Estimates for ideal, clean interfaces

R-3m NaN3(01-12) on P-31m CaSb2O6(10-12) | ML-predicted r2SCAN+rVV10 | interface separation energy: 0.74 J m-2
Nb<sub>2</sub>GaC(0001) on TiH<sub>2</sub>(112) | ML-predicted r2SCAN+rVV10 | interface separation energy: 3.12 J m-2
HfMo<sub>2</sub>(111) on BeF<sub>2</sub>(10-10) | ML-predicted r2SCAN+rVV10 (remark: this method failed a lab check: work of separation) | interface separation energy: 1.39 J m-2
WO<sub>3</sub>(001) on CaSb<sub>2</sub>O<sub>6</sub>(10-12) | ML-predicted r2SCAN+rVV10 | interface separation energy: 0.7 J m-2
Ir(111) on BeAl<sub>2</sub>O<sub>4</sub>(100) | ML-predicted r2SCAN+rVV10 (remark: this method failed a lab check: a work of adhesion's change between two substrates) | work of interfacial separation per unit area: 1.54 J m-2
Ra(100) on La<sub>2</sub>SiO<sub>5</sub>(100) | ML-predicted r2SCAN+rVV10 (remark: this method failed a lab check: work of separation) | interface separation energy: 0.73 J m-2
Fm-3m PtSn2(111) on Fm-3m SrF2(111) | ML-predicted r2SCAN+rVV10 (remark: this method failed a lab check: work of separation) | interface separation energy: 0.27 J m-2
SiTe<sub>2</sub>(0001) on MgAg(100) | ML-predicted r2SCAN+rVV10 | interface separation energy: 1.55 J m-2
Nb<sub>3</sub>Pt(100) on ScS(100) | ML-predicted r2SCAN+rVV10 | interface separation energy: 2.33 J m-2
Zr<sub>5</sub>Al<sub>3</sub>C(0001) on MoC(10-10) | ML-predicted r2SCAN+rVV10 | interface separation energy: 4.42 J m-2
AlF<sub>3</sub>(01-12) on MgI<sub>2</sub>(0001) | ML-predicted r2SCAN+rVV10 | interface separation energy: 0.16 J m-2
Sb<sub>2</sub>Te(0001) on Ir<sub>4</sub>Si<sub>5</sub>(10-1) | ML-predicted r2SCAN+rVV10 | interface separation energy: 1.06 J m-2
Pm-3m FeRh(110) on Fd-3m YRh2(110) | ML-predicted r2SCAN+rVV10 | interface separation energy: 3.84 J m-2
Cu<sub>3</sub>PSe<sub>4</sub>(010) on CaUO<sub>4</sub>(01-12) | ML-predicted r2SCAN+rVV10 | interface separation energy: 0.71 J m-2
Cr<sub>3</sub>Si(110) on MnIr(110) | ML-predicted r2SCAN+rVV10 | interface separation energy: 5.13 J m-2
Ca<sub>3</sub>WO<sub>6</sub>(10-1) on CsPbF<sub>3</sub>(110) | ML-predicted r2SCAN+rVV10 | interface separation energy: 0.97 J m-2
hexagonal La(0001) on FeNi<sub>3</sub>(111) | ML-predicted r2SCAN+rVV10 | interface separation energy: 3.42 J m-2
Im-3m V(100) on Cmc21 WP2(010) | ML-predicted r2SCAN+rVV10 | interface separation energy: 4.4 J m-2
IrO<sub>2</sub>(110) on MnS(100) | ML-predicted r2SCAN+rVV10 (remark: this method failed a lab check: work of separation) | interface separation energy: 1.35 J m-2
PaAs(100) on SrIn<sub>2</sub>P<sub>2</sub>(0001) | ML-predicted r2SCAN+rVV10 (remark: this method failed a lab check: work of separation) | interface separation energy: 1.49 J m-2
WN(10-10) on GdAlO<sub>3</sub>(001) | ML-predicted r2SCAN+rVV10 (remark: this method failed a lab check: work of separation) | interface separation energy: 1.62 J m-2
Al(111) on IrO<sub>2</sub>(101) | ML-predicted r2SCAN+rVV10 (remark: this method has passed no lab check, and failed one on pairs that react) | work of interfacial separation per unit area: 4.22 J m-2
Pm-3m ScRh3(111) on P3121 AlPO4(0001) | ML-predicted r2SCAN+rVV10 (remark: this method failed a lab check: work of separation) | interface separation energy: 1.86 J m-2
LaTaO<sub>4</sub>(100) on SrSnO<sub>3</sub>(001) | ML-predicted r2SCAN+rVV10 | interface separation energy: 1.51 J m-2